Task: estimate the ML-r²SCAN+rVV10 result for CuInSe<sub>2</sub>(110)/NbP(103), coincidence cell 2 (remark: this method failed a lab check).
Answer: work of separation per unit area 1.1 J m⁻²

Task: estimate the ML-HSE06+SOC result for In0.6875Ga0.3125As0.5625P0.4375/GaAs0.375Sb0.625 on GaAs(001) (remark: this method failed a lab check).
Answer: E<sub>v</sub>(In<sub>0.6875</sub>Ga<sub>0.3125</sub>As<sub>0.5625</sub>P<sub>0.4375</sub>) - E<sub>v</sub>(GaAs<sub>0.375</sub>Sb<sub>0.625</sub>) -0.8 eV